Estimates from a network trained on simulations for real and hypothetical materials (not simulated directly):

ZrSiS/1L MoSSe (Se side down)
functional: ML-r2SCAN+rVV10
energy per unit area to separate the interface into unrelaxed slabs: 0.30 J/m2

monolayer α-In2Se3 (octahedral In down) on Ni(111)
functional: ML-r2SCAN+rVV10
energy per unit area to separate the interface into unrelaxed slabs: 1.91 J/m2

monolayer MoSSe (Se side down) on HfSiS
functional: ML-r2SCAN+rVV10
energy per unit area to separate the interface into unrelaxed slabs: 0.30 J/m2

Mg(10-10)/1L WSSe (S side down)
functional: ML-r2SCAN+rVV10
energy per unit area to separate the interface into unrelaxed slabs: 0.56 J/m2

Ir(100)/1L TiS3
functional: ML-r2SCAN+rVV10
energy per unit area to separate the interface into unrelaxed slabs: 3.09 J/m2

VTe2/1L MoSi2N4
functional: ML-r2SCAN+rVV10
energy per unit area to separate the interface into unrelaxed slabs: 0.29 J/m2

monolayer antimonene on Ru(10-10)
functional: ML-r2SCAN+rVV10
energy per unit area to separate the interface into unrelaxed slabs: 3.65 J/m2

Sb(01-12)/1L MoSSe (Se side down)
functional: ML-r2SCAN+rVV10
energy per unit area to separate the interface into unrelaxed slabs: 0.36 J/m2

monolayer ZrNCl on Hf(0001)
functional: ML-r2SCAN+rVV10
energy per unit area to separate the interface into unrelaxed slabs: 1.07 J/m2

monolayer α-In2Se3 (octahedral In down) on Nb(110)
functional: ML-r2SCAN+rVV10
energy per unit area to separate the interface into unrelaxed slabs: 5.91 J/m2

Hf(10-10)/1L WS2
functional: ML-r2SCAN+rVV10
energy per unit area to separate the interface into unrelaxed slabs: 2.38 J/m2

HfSiS/1L Bi2Te3
functional: ML-r2SCAN+rVV10
energy per unit area to separate the interface into unrelaxed slabs: 0.30 J/m2

RuO2(110)/1L MoSe2
functional: ML-r2SCAN+rVV10
energy per unit area to separate the interface into unrelaxed slabs: 0.42 J/m2

Pb(100)/1L MoSSe (S side down)
functional: ML-r2SCAN+rVV10
energy per unit area to separate the interface into unrelaxed slabs: 0.42 J/m2

monolayer WSe2 on RuO2(110)
functional: ML-r2SCAN+rVV10
energy per unit area to separate the interface into unrelaxed slabs: 0.42 J/m2

Zr(10-10)/1L phosphorene
functional: ML-r2SCAN+rVV10
energy per unit area to separate the interface into unrelaxed slabs: 5.96 J/m2

Ta(110)/1L HfS2
functional: ML-r2SCAN+rVV10
energy per unit area to separate the interface into unrelaxed slabs: 2.54 J/m2

IrO2(110)/1L WSi2N4
functional: ML-r2SCAN+rVV10
energy per unit area to separate the interface into unrelaxed slabs: 0.55 J/m2

NbSe2/1L ZrS3
functional: ML-r2SCAN+rVV10
energy per unit area to separate the interface into unrelaxed slabs: 0.27 J/m2

Sb(01-12)/1L α-In2Se3 (octahedral In down)
functional: ML-r2SCAN+rVV10
energy per unit area to separate the interface into unrelaxed slabs: 0.36 J/m2

CuZn(110)/1L BiOI
functional: ML-r2SCAN+rVV10
energy per unit area to separate the interface into unrelaxed slabs: 0.34 J/m2

Re(10-10)/1L ZrSe2
functional: ML-r2SCAN+rVV10
energy per unit area to separate the interface into unrelaxed slabs: 1.93 J/m2

monolayer TiS3 on Td-MoTe2
functional: ML-r2SCAN+rVV10
energy per unit area to separate the interface into unrelaxed slabs: 0.32 J/m2

Ru(0001)/1L ZrS3
functional: ML-r2SCAN+rVV10
energy per unit area to separate the interface into unrelaxed slabs: 2.99 J/m2

monolayer Bi2Se3 on Co(10-10)
functional: ML-r2SCAN+rVV10
energy per unit area to separate the interface into unrelaxed slabs: 3.24 J/m2

Ni(100)/1L MoTe2
functional: ML-r2SCAN+rVV10
energy per unit area to separate the interface into unrelaxed slabs: 1.54 J/m2

Pd(111)/1L ZrNCl
functional: ML-r2SCAN+rVV10
energy per unit area to separate the interface into unrelaxed slabs: 0.49 J/m2

CuZn(110)/1L SnO
functional: ML-r2SCAN+rVV10
energy per unit area to separate the interface into unrelaxed slabs: 0.91 J/m2

IrTe2/1L MoS2
functional: ML-r2SCAN+rVV10
energy per unit area to separate the interface into unrelaxed slabs: 0.30 J/m2

VS2/1L PdS2
functional: ML-r2SCAN+rVV10
energy per unit area to separate the interface into unrelaxed slabs: 0.31 J/m2

Au(110)/1L BiOI
functional: ML-r2SCAN+rVV10
energy per unit area to separate the interface into unrelaxed slabs: 0.52 J/m2

ZrN(100)/1L MoTe2
functional: ML-r2SCAN+rVV10
energy per unit area to separate the interface into unrelaxed slabs: 1.23 J/m2